Surrogate-model predictions

estimated HSE06 predicts that the nearest-neighbour configuration of In substituting for Sc and Li occupying one Sc site in cubic Sc2O3 has an energy lowering upon pairing, In_Sc(0) + Li_Sc(-2) → In_Sc–Li_Sc(-2) of 0.08 eV.
surrogate HSE06 gives a single P atom replacing C as a nearest neighbour of one Zn atom in place of a host Si atom in 3C-SiC (remark: shallow levels aren't counted) a 0/-1 thermodynamic level (from VBM) of 0.68 eV.
surrogate HSE06 gives an interstitial K atom adjacent to the Si_i defect in alpha-quartz SiO2 in P3221 (remark: shallow levels aren't counted) a +1/0 transition level relative to the CBM (downward) of 2.75 eV.
ML-estimated HSE06 gives a vacant Zr site beside Cu substituting for Zr in monoclinic ZrO2 a neutral-state association energy of 1.09 eV.
surrogate HSE06 gives the Y_Ga substitutional defect paired with Cu substituting for Ga at nearest-neighbour distance in zinc-blende GaAs a binding energy (positive if they attract) (Fermi level at the valence band's top) of 0.14 eV.
ML-estimated HSE06 gives He migration by the interstitial mechanism in CdTe in F-43m (zinc-blende, charge 0) a migration enthalpy of 0.54 eV.
ML-HSE06 predicts that substitutional manganese on the hafnium sublattice beside indium on the zirconium site in HfZrO4 in Pc (an ordered alloy) (remark: shallow levels aren't counted) has a ε(-1/-2) above the valence band maximum of 2.1 eV.
estimated HSE06 gives N-site I with an adjacent N vacancy carrying total charge -1 in wurtzite GaN a long-range migration barrier of 4.54 eV.
surrogate HSE06 predicts that one Te atom in place of a host C atom paired with a single Be atom replacing C at nearest-neighbour distance in C in Fd-3m (remark: shallow levels aren't counted) has a distance of the +2/+1 level below the conduction band of 4.65 eV.
ML-estimated HSE06 gives the Ag_In-Mg_In complex in CuAu-I ordered InGaAs2 in P-4m2 (an ordered alloy) a binding energy of the -1 complex of 0.01 eV.
ML-HSE06 predicts that Nb on the Ti sublattice and As occupying one Ti site on neighbouring sites in rutile (TiO2) has an association energy for As_Ti(-1) + Nb_Ti(0) → As_Ti–Nb_Ti(-1) of 0.07 eV.
ML-HSE06 gives the Mn_Ga-Li_i pair in β-Ga2O3 in C2/m (remark: shallow levels aren't counted) a +2/+1 level below the conduction band minimum of 2.92 eV.
estimated r2SCAN gives Sn interstitial with charge +4 in ZnSe in F-43m (zinc-blende) a migration enthalpy of 1.7 eV.
ML-estimated HSE06 predicts that Cu at an Al site paired with a Ge_Al substitution in θ-Al2O3 (remark: shallow levels aren't counted) has a 0/-1 level, VBM-referenced of 3.19 eV.
ML-predicted HSE06 predicts that the Ca_In-Cd_In complex in zinc-blende InP has a binding energy of the -1 complex of 0 eV.
surrogate HSE06 hybrid DFT predicts that the complex formed by silicon on the hafnium site and the vanadium interstitial in monoclinic hafnia (remark: shallow levels aren't counted) has an ε(-1/-2) − Ev of 5.1 eV.
surrogate HSE06 predicts that a nearest-neighbor pair of interstitial copper and titanium in place of one silicon atom in diamond cubic Si in Fd-3m (remark: shallow levels aren't counted) has a +1/0 level relative to the VBM of 1.01 eV.
surrogate HSE06 predicts that Mg at a Ge site beside substitutional As on the Ge sublattice in rutile GeO2 has an energy lowering upon pairing, As_Ge(+1) + Mg_Ge(-1) → As_Ge–Mg_Ge(0) of 0.78 eV.
ML-HSE06 gives F on O's site next to interstitial C in cubic In2O3 a binding energy for F_O(+1) + C_i(+4) → F_O–C_i(+5) of -1.37 eV.
estimated HSE06 predicts that the Ca_Zn-Ti_Zn pair in zinc-blende ZnTe has a E_B (neutral) of 0.12 eV.
ML-estimated HSE06 predicts that a single Al vacancy directly beside the Mn interstitial in 2H-AlN (remark: shallow levels aren't counted) has a E(0/-1) − E_VBM of 3.01 eV.
surrogate r2SCAN predicts that Ru_Ni + V_Ni complex in Ni in Fm-3m (fcc) has a hopping barrier for long-range diffusion of 1.5 eV.
ML-r2SCAN gives mobile interstitial Cr with charge +2 in cuprite Cu2O a kinetic barrier to long-range diffusion of 0.64 eV.
estimated HSE06 predicts that substitutional Nb on the Si sublattice beside a C atom occupying a Si site in β-Si3N4 has a binding energy at E_F = the conduction band's bottom of 0.47 eV.
ML-estimated HSE06 predicts that In on Ge's site next to interstitial Ni in diamond-cubic Ge in Fd-3m has a binding energy (positive if they attract) (In_Ge(-1) + Ni_i(0) → In_Ge–Ni_i(-1)) of 0.08 eV.
ML-predicted r2SCAN gives Br_int^+1 in BN (zinc-blende) a rate-limiting migration barrier of 2.58 eV.
ML-estimated HSE06 gives the Si_La substitutional defect adjacent to the C_O substitutional defect in hexagonal La2O3 an energy lowering upon pairing, C_O(0) + Si_La(+1) → C_O–Si_La(+1) of 1.54 eV.
estimated HSE06 predicts that the nearest-neighbour configuration of Re occupying one Al site and Hf at a site normally held by Al in B3 AlAs has an association energy for Hf_Al(+1) + Re_Al(+2) → Hf_Al–Re_Al(+3) of -0.54 eV.
ML-HSE06 predicts that one Cl atom in an interstitial position directly beside a single Cu interstitial in wurtzite BeO in P63mc has a complex binding energy, Cl_i(-1) + Cu_i(+1) → Cl_i–Cu_i(0) of 1.87 eV.
ML-estimated r2SCAN gives Hf on interstitial sites in the +2 charge state in BAs in F-43m (zinc-blende) an energy barrier for diffusion (excluding formation) of 2.68 eV.
ML-predicted HSE06 gives the nearest-neighbour pair of the Fe_i defect and Cl on the S sublattice in bulk 2H-MoS2 a binding energy (positive if they attract) (Cl_S(0) + Fe_i(+1) → Cl_S–Fe_i(+1)) of 0.29 eV.
ML-HSE06 predicts that copper substituting for silicon paired with tellurium replacing an oxygen atom in hafnon, HfSiO4 has a binding energy with the Fermi level at mid-gap of 1.74 eV.